Neural-network predictions for materials that may not exist:

At the ML-DFT-r2SCAN level, TaV on amorphous ZrO2 (remark: a learned potential made the glass; this method failed a lab check) shows an effective work function of 3.90 eV.
At the ML-DFT-r2SCAN level, crystalline LaNbN₂ deposited on Al₂O₃, interfacial oxygen 4.5 nm⁻² (remark: a learned potential made the glass; this method failed a lab check) shows an effective work function of 4.38 eV.